{"formula": "tetragonal LiNiGa2", "sg": "P4/mmm, #123", "xc": "ML-r2SCAN+rVV10", "B0 [GPa]": 99}
{"formula": "monoclinic Yb2Si2O7", "sg": "P21/c, #14", "case": "(1 0 -2) surface plane, from the bulk band edges", "xc": "ML-DFT-HSE06", "IP [eV]": 8.20}
{"formula": "hexagonal Al2Sn3GeS7", "sg": "P63cm, #185", "xc": "ML-r2SCAN+rVV10", "shear modulus of elasticity [GPa]": 16.1}
{"formula": "junction between β-AlGaO3 and β-(AlxGa1−x)2O3 (x = 0.75) on a (001) β-Ga2O3 substrate", "xc": "an ML model of a dielectric-dependent hybrid+SOC", "remark": "this method failed a lab check", "ΔEc (β-Al1.5Ga0.5O3 relative to β-AlGaO3) [eV]": 0.37}
{"formula": "tetragonal Ba2Cd3Se5", "sg": "I-4m2, #119", "case": "Cd self-interstitial (Cd_i)", "xc": "ML-r2SCAN+rVV10 with HSE06 band edges", "remark": "further charges may be stable", "(+/0) charge transition level above the VBM [eV]": 1.78}
{"formula": "orthorhombic Th2Zn3Ni13P4Os4", "sg": "Pmmm, #47", "xc": "ML-DFT-r2SCAN", "estimated band-gap energy [eV]": 0.00}
{"formula": "Ho6MgAl4Fe9Ag3", "sg": "P4/mmm", "xc": "ML-DFT-r2SCAN", "remark": "4f levels left out", "estimated band-gap energy [eV]": 0.00}
{"formula": "AgGaTe2", "sg": "I-42d", "case": "Ag migration by the vacancy mechanism, charge: 1, path: the easiest", "xc": "ML-r2SCAN+rVV10 on a learned potential's paths", "activation energy for migration [eV]": 0.60}
{"formula": "Al0.53Si0.47O0.87N0.58 glass", "xc": "an ML model of a learned potential", "density [g/cc]": 2.84}
{"formula": "tetragonal Bi2O2Se(103)/cubic InP(111)B, lattice match 2", "xc": "ML-r2SCAN+rVV10", "remark": "this method failed a lab check", "work per unit area to separate the interface into two free surfaces [J/m^2]": 0.91}
{"formula": "triclinic RbKMnS3", "sg": "P-1, #2", "case": "(0 1 1) surface plane", "xc": "ML-r2SCAN+rVV10", "surface energy σ [J/m^2]": 0.27}
{"formula": "fcc Cu", "case": "single phosphorus impurity atom", "xc": "ML-DFT-r2SCAN", "solution energy relative to the elemental solute [eV]": 0.19}
{"formula": "RbKIn2Cl4", "sg": "P2/m", "xc": "ML-r2SCAN+rVV10", "estimated band-gap energy [eV]": 2.98}
{"formula": "rhombohedral Sr7ZrSi6O21", "sg": "R-3, #148", "xc": "ML-DFT-r2SCAN", "shear modulus of elasticity [GPa]": 42.8}
{"formula": "monoclinic BaSe3O7", "sg": "P21/c, #14", "xc": "ML-DFT-r2SCAN", "static relative permittivity": 10.6}
{"formula": "Co3Ni2BeGe3", "sg": "P3m1", "xc": "ML-DFT-r2SCAN", "shear modulus of elasticity [GPa]": 60}
{"formula": "trigonal Ba24Mn5ReO36", "sg": "P-3, #147", "case": "(10-12) surface plane", "xc": "ML-DFT-r2SCAN", "surface energy σ [J/m^2]": 0.64}
{"formula": "orthorhombic Cu3SbS4", "sg": "Pmn21, #31", "case": "at T = 300 K", "xc": "ML-DFT-r2SCAN", "phonon thermal conductivity of the isotopically pure crystal [W/m-K]": 5.5}
{"formula": "monoclinic Sr2Be6B2W2IN11", "sg": "P21, #4", "xc": "ML-r2SCAN+rVV10", "average electron effective mass [m_0]": 1.63}
{"formula": "CoMnO3", "sg": "R-3", "case": "(11-26) surface, from the bulk band edges", "xc": "ML-r2SCAN+U", "IP [eV]": 6.48}
{"formula": "Ge43As30S27 glass", "xc": "ML-r2SCAN+rVV10", "remark": "a learned potential made the glass", "E_form [eV/atom]": -0.03}
{"formula": "FeTi2TaO8", "sg": "Pmma", "xc": "ML-r2SCAN+U", "hole effective mass mh* [m_0]": 2.18}
{"formula": "tetragonal AgNb2Ga", "sg": "P-4m2, #115", "xc": "ML-DFT-r2SCAN", "shear modulus of elasticity [GPa]": 37.5}
{"formula": "RbScMo2O8", "sg": "P-3m1", "case": "interstitial O", "xc": "ML-DFT-HSE06", "remark": "further charges may be stable", "(+/0) charge transition level above the VBM [eV]": 1.54}